Estimates for ideal, clean interfaces

According to estimated r2SCAN+rVV10, hexagonal BN(0001) on In4Te3(010) has an ideal work of separation of 0.2 J/m².